Estimates, from a fitted model

Table. ML-estimated Debye θ [K].
SbAsTe3 170
CaOs₀.₃Fe₃.₇As₃ (Pnma) 300
Sm₂MgTe₂ 210
SmMgSn 270
YbZn₃ 260
GdRuS₄ 330
WSb 290
LaYSb 230
Li₄Ca₂.₉₄Ba₀.₀₆Sb₄ 280
NaV₂Sb₂ 200
Y₃Al₇Se₂ 390
Ti3Cr7 530
OAs 220
ScV₂Sn₂₀ 210
TbMnSi3 430
ZrTl2Rh2C2S7 200
ZnCuAs (Pnma) 250
SmSbO₃ 300
Al₁.₆₁Zn₀.₃₉ 390
CoSi0.15Ge0.85 430
MoGe 480
Ti₄Cd₂O 340
Lu₂FeB₈Mo₂Pt₅ 350
KZr₂Co₂ 210
CdB₂Mn₂ 500
Sr₃Mn₆Zn₆As₁₀ 270
RhSiTe (P2₁/c) 380
Sm₂Zr₃Ir₃ 200
Ba₂FeGe₂Se₇ (P4̄2₁m) 190
Nb3Ni 360
DyCo₂B₂ 490
Cu₂Si₇N₆O₇ 660